Approximate values from a learned model.

We ran ML-DFT (r2SCAN) on In2Ir3V (P4/mmm, tetragonal) and found that its elastic anisotropy index Aᵁ is 0.5. When Ga2Ag (P-3m1, trigonal) is calculated with ML-DFT (r2SCAN), the elastic anisotropy index Aᵁ is 1.8. We ran ML-r²SCAN+rVV10 on Bi2AgSr4 (R-3m, rhombohedral) and found that its elastic anisotropy index Aᵁ is 0.5. When Bi3Ce3Sb2Te4Se (P3m1, trigonal) is calculated with ML-r²SCAN+rVV10, the elastic anisotropy index Aᵁ is 1.0.